At the ML-r2SCAN level, the (101) surface of MgZnO2 (I-42d) (from the bulk band edges) shows a valence band maximum below the vacuum level of 6.04 eV.
At the ML model of the study of a defect (r2SCAN, against HSE06's band edges) level, a H interstitial defect in tetragonal Ca₂SiO₄ (P4) (remark: further charges may be stable) shows an E_form (mid-gap Fermi level, growth conditions favoring the defect) of 1.20 eV.
At the ML-r2SCAN level, orthorhombic Sr₂ZnGaO₆ (Cmcm) shows a plasma frequency of 1.99 eV.
According to ML-HSE06, cubic Ta₃Zn₃In₃Ir₂Pt (F4̄3m) has an estimated band gap of 0.77 eV.
According to an ML model of an optimally tuned hybrid with spin-orbit coupling, monoclinic AgTaO₃ (C2/m) has an estimated band gap of 4.07 eV.
At the ML-r2SCAN+rVV10 level, orthorhombic Rb₄Zn₂SnGeSe₈ (F222) shows a formation energy of -0.97 eV atom⁻¹.
At the ML-r2SCAN+rVV10 level, P6/mmm YCo₅ (101̄0) on top of F4̄3m GaSb (111)A (remark: this method failed a lab check) shows a work of separation per unit area of 2.55 J/m2.
According to ML-r2SCAN+rVV10, the MoO₂ (1̄01)/Ga (010) interface (remark: this method failed a lab check) has an interface separation energy of 1.08 J/m2.